Source of all values: a machine-learned model estimating the named method's output, not calculations or measurements. Some random noise has been added.

Checked the ML-predicted HSE binding energy of the complex (neutral defects, positive if bound) for the (v_{P}–Cl_{P}) defect complex in ZB indium monophosphide and got 1.7 eV.
With ML-predicted r2SCAN+rVV10, the work of separation (relaxed separated slabs minus the joined interface, per unit area, with the impurity on its preferred side) for Au (001) on SiO2 (110) (rutile type) with chlorine at a coverage of 0.83 ML between them (remark: this method failed a lab check: a work of adhesion's change between two substrates) is about 0.8 J m⁻².
If ML-predicted r²SCAN is used for a layer of In (101) on a substrate of rock salt-structured VC (001) with carbon impurities at 9.9e14 cm⁻² sandwiched between them (remark: not checked against measurements), the resulting relaxed film-substrate work of separation is 0.37 J m⁻².
The short answer is that the ML-predicted HSE binding energy (positive if bound) for neutral pair from neutral constituents for a substitutional P impurity at the Al site paired with a vacancy on the N sublattice in 2H-aluminum nitride is about 1.06 eV.
In the case of the Ru (0001)-on-Si3N4 (10-10) (β-silicon nitride type) interface carrying oxygen at 0.64 monolayer coverage (remark: this method failed its lab check), the film-substrate work of separation (including relaxation, with the impurity remaining on the surface where it is more stable) from ML-predicted r2SCAN+rVV10 is 1.9 J m⁻².
Density functional theory with ML-predicted HSE puts the binding energy (positive if they attract) (between neutral defects) for a Ga_{Si}-F_{Si} pair in zinc-blende SiGe (#216, modeled as an ordered alloy) at about 1.33 eV.
Applied to interstitial S next to interstitial Ta in zinc-blende GaSb (F-43m), ML-predicted HSE gives the E_b (energy cost of separating the pair) for neutral defects as 0.6 eV.
Within the ML-predicted r2SCAN+rVV10 approximation, the relaxed separation work (lower of the values for leaving the impurity on the film or on the substrate) for Cu (111) on rock salt-structured ZrC (001) with sulfur at a dose of 6.0e14 cm^-2 where the two meet (remark: this method has passed no lab check, and failed one on pairs that react) takes the value about 0.6 J m⁻².
ML-predicted r²SCAN predicts the work of separation after relaxation for the Bi (0001)/Ta-ended 211 MAX-structured Ta2AlC (0001) stack with 9.8 chromium atoms per square nanometre between the layers (remark: not checked against measurements) to be 2.43 J m⁻².
This section concerns the Te_{Ge}–Fe_{Ge} center in α-germanium, whose complex binding energy for neutral defects (energy cost of separating the pair) in ML-predicted HSE is 2.04 eV.
The ML-predicted HSE value of the binding energy of the complex for neutral defects (positive = bound) for P on Si's site next to W on Si's site in diamond cubic Si (Fd-3m) is 1.9 eV.
